| Formula | Symmetry | Functional | ωp [eV] |
|---|---|---|---|
| Sr5CaMg6 | Immm | ML-DFT-r2SCAN | 4.03 |